Estimates, from a fitted model

For each compound: ML-estimated Young modulus [gigapascals]; ML-estimated volume per atom [Å³]
ScTa 117 20.7
IrIn₂ 132 20.0
Ni2H10Ir14O3 194 9.67
GaBMo₀.₃V₀.₇ 310 11.51
Ti₃Nb₂O₃N₂ 323 10.98
Hf₂.₆Si₂Sn₀.₄ 226 17.76
Ti₀.₀₅Hf₀.₉₅C₀.₉₇ 443 12.69
LuOsP₄ 234 16.35
Hf₂ZrPd₄As₄ 135 17.33
Hf₂InN 219 16.48
ZrNb₅ 81 18.89
In₂AlNi₉ (#191) 175 12.45
Nb₄.₈₆Co₈.₁₄ 252 13.15
Zr₃GeC₂ 282 15.05
Ta₃.₃₂Ti₄.₆₈O₀.₀₂ 85 17.72
RbMoClO3 27.0 19.74